Machine-learning estimates for materials that may not exist (not calculations).

Crystal	Space group	Case	Functional	Remark	Result
monoclinic Ag<sub>2</sub>HgSiTe<sub>2</sub>Se<sub>2</sub>	C2, no. 5	(1 1 0) surface	ML-r²SCAN+rVV10	-	surface energy per unit area 0.37 J m-2
Au(111)–1L MoSSe (Se side down) interface	-	-	ML-r²SCAN+rVV10 with HSE06 band edges	this method failed a lab check	electron injection barrier 0.92 eV
orthorhombic La<sub>3</sub>CoSiN<sub>6</sub>	I2<sub>1</sub>2<sub>1</sub>2<sub>1</sub>, no. 24	-	ML-r2SCAN meta-GGA	-	ω<sub>p</sub> 1.21 eV
LaCr3	P-4m2	-	ML-r2SCAN meta-GGA	-	bulk resistivity at room temperature 138 μΩ-cm
ScRu/β-Ga<sub>2</sub>O<sub>3</sub>(100) stack	-	-	ML-r²SCAN with HSE06 band edges	this method failed a lab check	electron injection barrier 0.04 eV
tetragonal ZrSiSb	P4/nmm, no. 129	-	ML-r2SCAN meta-GGA	-	predicted band-gap energy 0.00 eV
LaCrO3	Pnma	(100) surface, from the bulk band edges	ML-r²SCAN+U	-	valence band maximum below the vacuum level 5.36 eV
monoclinic Pt<sub>6</sub>Si<sub>5</sub>(001)/rhombohedral Ba<sub>2</sub>BiSbO<sub>6</sub>(10-14) interface	-	-	ML-r²SCAN+rVV10	this method failed a lab check	work of separation W<sub>sep</sub> 2.14 J m-2
monoclinic CdTcO<sub>4</sub>Br	C2/m, no. 12	(2 0 -1) surface	ML-r2SCAN meta-GGA	-	valence band maximum below the vacuum level 7.52 eV
monoclinic ordered Ga<sub>0.25</sub>Al<sub>0.75</sub>N	Pm, no. 6	Si<sub>Al</sub>	ML-HSE06 hybrid DFT	further charges may be stable	ε(+/0) − E<sub>v</sub> 4.91 eV
triclinic Li<sub>3</sub>Hf<sub>2</sub>Al<sub>3</sub>SiO<sub>12</sub>	P1, no. 1	(1 0 0) surface	ML-r2SCAN meta-GGA	-	valence band maximum below the vacuum level 6.39 eV
amorphous hafnium niobium oxide (Nb/(Hf+Nb) = 0.42)	-	-	ML-r²SCAN+rVV10	a learned potential made the glass	Young's modulus 113 GPa
tetragonal MgNi<sub>5</sub>As<sub>4</sub>	P4<sub>2</sub>mc, no. 105	V<sub>As</sub> migration, ion charge: -3, path: the easiest	ML-r²SCAN+rVV10 on a learned potential's paths	-	E<sub>m</sub> 0.75 eV
monoclinic Cu<sub>6</sub>TaNbS<sub>8</sub>	Pm, no. 6	-	ML-r2SCAN meta-GGA	-	K<sub>0</sub> 40.6 GPa
interface between Ba<sub>3</sub>In and a-Al<sub>2</sub>O<sub>3</sub>	-	-	ML-r2SCAN meta-GGA	a learned potential made the glass; this method failed a lab check	effective work function (EWF) 3.23 eV
two-layer WTe<sub>2</sub> slab	-	-	ML-r²SCAN+rVV10	this method failed a lab check	ideal work of separation 0.341 J m-2
rhombohedral La<sub>6</sub>TeO<sub>12</sub>	R-3, no. 148	-	ML-r²SCANh	-	predicted band-gap energy 4.48 eV
trigonal La<sub>6</sub>Mn<sub>6</sub>Te<sub>3</sub>SeS<sub>2</sub>O<sub>6</sub>	P-3m1, no. 164	N<sub>S</sub>	ML-DD-RSH-CAM	further charges may be stable	ε(0/-) − E<sub>v</sub> 0.42 eV
tetragonal YIn<sub>4</sub>	I4/m, no. 87	-	ML-r2SCAN meta-GGA	-	modulus of rigidity (G) 19.9 GPa
orthorhombic Rb<sub>2</sub>KGaSb<sub>2</sub>	Ibam, no. 72	-	ML-r²SCAN+rVV10	-	CBM effective mass 0.77 m₀
CrSBr	P-3m1	(0001) surface	ML-r²SCAN+rVV10	-	valence band maximum below the vacuum level 6.06 eV
amorphous Si13Sn10Te54Sb23	-	-	ML-r²SCAN+rVV10	a learned potential made the glass	mass density (ρ) 5.39 g/cm3
cubic Sc<sub>6</sub>Ti<sub>2</sub>N	Fm-3m, no. 225	(1 1 1) surface	ML-r2SCAN meta-GGA	-	E<sub>vac</sub> − E<sub>F</sub> 3.84 eV
P6322 BaAl2O4(0001) on I41/amd ThSiO4(100)	-	-	ML-r²SCAN+rVV10 with HSE06 band edges	-	valence band offset E<sub>v</sub>(BaAl<sub>2</sub>O<sub>4</sub>) − E<sub>v</sub>(ThSiO<sub>4</sub>) 0.09 eV